Output of a DFT surrogate for materials that may not exist (not calculations).

amorphous Mg52Si37Ti11 oxynitride with 25% N by ML-r2SCAN (remark: a learned potential made the glass) → estimated electronic band gap taking tail states into account 2.61 eV